Values estimated by a neural network for known or invented materials (not first-principles results)

crystal, space group, functional, result
monoclinic Sc(HSeO3)(SeO3), Cc, ML-hybrid DFT (HSE06), electronic contribution to the dielectric constant 3.08
triclinic KMgH9Ge2O10, P-1, ML-hybrid DFT (HSE06), electronic contribution to the dielectric constant 2.41
tetragonal Sr4CaLa2O8, I4/mmm, ML-hybrid DFT (HSE06), electronic contribution to the dielectric constant 3.49
monoclinic AgBi(SO4)2, C2/m, ML-DFT (r2SCAN), electronic contribution to the dielectric constant 3.24
monoclinic NaGeSbO5, C2/c, ML-hybrid DFT (HSE06), electronic contribution to the dielectric constant 3.12
ScAl3V3Cu3N10, P21, ML-DFT (r2SCAN), high-frequency dielectric constant ε∞ (r2SCAN) 9.9
orthorhombic La2FeIrO6, Pna21, ML-hybrid DFT (HSE06), electronic contribution to the dielectric constant 5.63
orthorhombic MnSc2O4, Imma, ML-DFT (r2SCAN), electronic contribution to the dielectric constant 4.46
trigonal LiNb6Cl19, P-3, ML-DFT (r2SCAN), high-frequency dielectric constant ε∞ (r2SCAN) 4.91
tetragonal NaZnVO4, I-4, ML-DFT (r2SCAN), electronic contribution to the dielectric constant 3.02
monoclinic NaGd3W3HfO16, C2/c, "ML-HSE06, on the structure from r²SCAN", electronic contribution to the dielectric constant 4.08
monoclinic Cs2Cd2O3, P21/c, ML-DFT (r2SCAN), high-frequency dielectric constant ε∞ (r2SCAN) 4.35
orthorhombic BeCd2Pb3O6, P212121, ML-r²SCANh, electronic contribution to the dielectric constant 5.15
trigonal CsTaWN4, P-3, ML-DFT (r2SCAN), high-frequency dielectric constant ε∞ (r2SCAN) 4.88
RhAsSb, P21/c, ML-DFT (r2SCAN), electronic contribution to the dielectric constant 25.7
triclinic Se2Br, P1, ML-hybrid DFT (HSE06), electronic contribution to the dielectric constant 6.22
triclinic Li3NbO4 (lithium orthoniobate), P-1, ML-hybrid DFT (HSE06), electronic contribution to the dielectric constant 3.61
monoclinic HgGaCl5, C2/c, ML-DFT (r2SCAN), high-frequency dielectric constant ε∞ (r2SCAN) 3.09
orthorhombic CaPbO2, Pmmn, ML-hybrid DFT (HSE06), electronic contribution to the dielectric constant 5.54
orthorhombic C7H6Cl3NO, P212121, ML-r²SCAN+U and HSE06, electronic contribution to the dielectric constant 2.70
orthorhombic KRb2Al2Br9, Imm2, ML-r²SCAN+U+rVV10 and HSE06, electronic contribution to the dielectric constant 2.81
triclinic Dy2Mg(SO4)2(TeO3)2, P-1, ML-hybrid DFT (HSE06), electronic contribution to the dielectric constant 3.08
orthorhombic Cs3ZrSbTe, Pmn21, ML-DFT (r2SCAN), high-frequency dielectric constant ε∞ (r2SCAN) 6.13
orthorhombic KLuMgS3, Cmcm, ML-DFT (r2SCAN), high-frequency dielectric constant ε∞ (r2SCAN) 4.13